compound, space group, case, functional, remark, result
CdS(0001) with a Nb3Au2 overlayer, -, -, ML-r²SCAN with HSE06 band edges, this method failed a lab check, hole Schottky barrier 2.29 eV
tetragonal ScTe4Tl2Y, P42/mnm, -, ML-r²SCAN and r²SCAN+rVV10, -, electronic part of the polarisability (αel) 46.6 Å³ per formula unit
orthorhombic AgHgS3Y, Cmcm, at T = 300 K, ML-r²SCAN, -, phononic thermal diffusivity 0.57 mm²/s
monoclinic As2Ge3KO14, P21/m, -, ML-r²SCAN+U shifted to the HSE06 gap, -, α_dir(589 nm) 0.0 per μm